These calculated values have been blurred a little, so none is exact.

Within the approximate DFT (r2SCAN) approximation, the GB segregation free energy for La solute in Pt at 900 K takes the value -1.2 eV.
If approximate DFT (r2SCAN) is used for oxygen-vacancy-assisted migration of oxygen-site chlorine in BeO (P6₃mc, #186, wurtzite, triply positive) (remark: The guest and the vacancy have formal charges of one sign, so they may repel, and be kept together only by the definition), the resulting migration energy for two-dimensional diffusion in the (0 0 1) plane is 2.4 eV.
Note that the approximate hybrid DFT (HSE06) binding energy for neutral defects (positive means attraction) for a vacancy–phosphorus defect pair (VSi–PSi) in quartz (SiO₂) (P3₂21, #154) is about 5.11 eV.
Result for Si on Hf's site next to interstitial Li in monoclinic HfO2 (P21/c), approximate DFT (r2SCAN) level, metastable (0/-1) defect level above the top of the valence band: about 4.2 eV.
Applied to R-3m KLaO2(0001) on P63/mmc MoS2(0001), approximate r2SCAN+rVV10 with HSE06 band edges gives the CBO (KLaO₂ relative to MoS₂) as about 4.42 eV.
Entry for I-42d ZnGeP2(100) on Pnma CaMnO3(010): approximate r2SCAN+rVV10 with HSE06 band edges CBO (ZnGeP₂ relative to CaMnO₃) = about 1.38 eV.
The approximate DFT (r2SCAN) value of the migration energy (E_m) parallel to [1 0 1] for Sn migration by the interstitial mechanism in ZrO2 (P21/c, monoclinic, charge +4) is 2.15 eV.
If approximate DFT (r2SCAN) is used for migration of the lanthanum interstitial in MoS₂ (P6₃/mmc, #194, bulk 2H, triply positive) (remark: r2SCAN's barrier changed by -0.38 eV from the smaller supercell to the larger, so it may not be converged in the cell's size), the resulting migration energy for two-dimensional diffusion in the (0 0 1) plane is 1.3 eV.
The approximate r2SCAN+rVV10 with HSE06 band edges value of the VBO (K₂O relative to BaO₂) for the K₂O(111)/BaO₂(001) heterojunction is about 2.68 eV.
With approximate DFT (r2SCAN), the segregation energy from bulk Si for an interstitial Cu atom at the Si₀.₅Ge₀.₅-on-Si(110) interface (0.6×10¹⁴ atoms/cm²) (remark: the alloy is an ordered stand-in) is about -0.03 eV.
Density functional theory with approximate hybrid DFT (HSE06) puts the migration energy for two-dimensional diffusion in the (0 0 1) plane for Ge migration by the interstitial mechanism in GaN (P63mc, wurtzite, charge +4) (remark: In r2SCAN a form with the displaced host atom further from the guest, or the host further rearranged, lies up to 0.5 eV below the lowest compact form) at 1.69 eV.
With exchange and correlation described by approximate r2SCAN+rVV10 with HSE06 band edges, the VBO (ZrNI relative to InSe) for the InSe/ZrNI vdW heterojunction (remark: this method failed a lab check: barrier for holes) is 1.45 eV.
For a system consisting of O on C's site next to S on C's site in 4H-SiC (P63mc), the approximate hybrid DFT (HSE06) metastable (+3/+2) defect level below the bottom of the conduction band is about 2.41 eV.
Method: approximate HSE06 + spin-orbit coupling; property: VBO (In₀.₄₃₇₅Al₀.₅₆₂₅P relative to Al₀.₈₇₅Ga₀.₁₂₅As); structure: the InₓAl₁₋ₓP (x = 0.4375)/AlₓGa₁₋ₓAs (x = 0.875) heterojunction, pseudomorphic on GaAs(001); value: -0.27 eV.
At the approximate r2SCAN+rVV10 with HSE06 band edges level, the CBO (Cu₂SnS₃ relative to KHgF₃) for Cc Cu2SnS3(010) on Pm-3m KHgF3(110) is about -0.26 eV.
In approximate DFT (r2SCAN), the upper limit of the migration energy within the (0 1 0) plane associated with In migration by the interstitial mechanism in HfO2 (Pca21, polar orthorhombic, charge +1) is 1.56 eV.
In the approximate hybrid DFT (HSE06) description of a tin–carbon defect pair (SnGe–CGe) in Ge, the binding energy for (C_Ge–Sn_Ge)⁰ from C_Ge⁰ + Sn_Ge⁰ (positive means attraction) is -0.1 eV.
Based on approximate hybrid DFT (HSE06), the ΔE_seg (GaN bulk → interface) for S replacing N at the interface between In₀.₂₅Ga₀.₇₅N and the GaN(0001) substrate (2.85×10¹⁴ atoms/cm²) is estimated at about -0.50 eV.
